## MoGdN₃ [P31c]
ML-DD-RSH-CAM with spin-orbit coupling results
estimated E_gap: 2.4 eV

## AlLa₃Na₄S₈ [R3̄m]
ML-HSE results
estimated E_gap: 2.6 eV

## C₁₇H₉Cl₂NO₃Zn [P1̄], native zinc interstitial, in the growth that favours it most
ML-r2SCAN with HSE06 band edges results
remark: further charges may be stable
formation energy for E_F in the middle of the band gap: 2.9 eV

## C₇H₁₆N₆O₃ [P1̄], oxygen vacancy, in the growth that favours it most
ML-r2SCAN with HSE06 band edges results
remark: further charges may be stable
formation energy for E_F in the middle of the band gap: 0.9 eV

## Sn₄Ni₅Te₆Se₂ [P1̄]
ML-r²SCAN results
G-modulus: 34 GPa

## amorphous arsenic-antimony-tellurium (31 at.% As, 23 at.% Sb and 46 at.% Te)
ML-r2SCAN+rVV10 results
remark: a learned potential made the glass
formation energy E_f: 0.1 eV atom⁻¹

## Y2Ti2O5Se2 [I4/mmm], (001) surface
ML-r2SCAN+rVV10 results
ionisation energy: 6.5 eV

## V₉AlS₁₈ [P3̄m1]
ML-r²SCAN results
ΔE_f: -1.1 eV atom⁻¹

## CaPCl2O4 [P-3m1], at 300 K
ML-r²SCAN results
phonon thermal conductivity of the isotopically pure crystal: 2.1 W/m-K

## InCo₄Y₂Ge₃ [P4̄m2], migration of the indium interstitial, path: the easiest
ML-r2SCAN on a learned potential's paths results
migration barrier: 0.3 eV

## Ca9Bi2Te6 [P21/c], (011) surface
ML-r²SCAN results
ionisation energy: 4.0 eV

## TiCr2Ir3 [P63/mmc]
ML-r²SCAN results
bare plasma frequency ω_pl: 2.9 eV

## C2221 BaNb2O6(021) on R-3c Al2O3(11-23)
ML-r2SCAN+rVV10 with HSE06 band edges results
valence band offset of the film with respect to the substrate: -0.3 eV

## Ga₂O₃ (0001) [R3̄c] covered by NdPt₂ (100) [Fd3̄m]
ML-r2SCAN+rVV10 with HSE06 band edges results
remark: this method failed a lab check; 4f levels left out
n-type Schottky barrier: 0.6 eV

## CuRhO₂ (101̄1) [R3̄m] covered by TiSi₂ (021) [Cmcm]
ML-r2SCAN+rVV10 with HSE06 band edges results
remark: this method failed a lab check
n-type Schottky barrier: 1.1 eV

## Bi₂Te₂S (0001) [R3̄m]/PbCl₂ (001) [Pnma], coincidence cell 3
ML-r2SCAN+rVV10 results
remark: this method failed a lab check
work of separation (WoS): 0.3 J m⁻²